Properties predicted by machine learning (not calculations):

MgZrGa in P3m1 by ML-r2SCAN+rVV10 -> Young's modulus 137 GPa